| compound | symmetry | system | functional | remark | result |
|---|---|---|---|---|---|
| orthorhombic CoHoO3 | - | (001)-oriented surface | ML-r2SCAN+U+rVV10 | - | γ_surf 2.29 J m-2 |
| Hf2C | R-3m, No. 166 | (10-14)-oriented surface | ML-r2SCAN+rVV10 | - | work function Φ 3.72 eV |
| a-Ti30Si25B31H14 (mass density 2.996 g cm⁻³) | - | - | ML-r2SCAN | a learned potential made the glass | static k value 18.5 |
| InPd3As | Pmc21, No. 26 | - | ML-r2SCAN | - | formation enthalpy -0.47 eV/atom |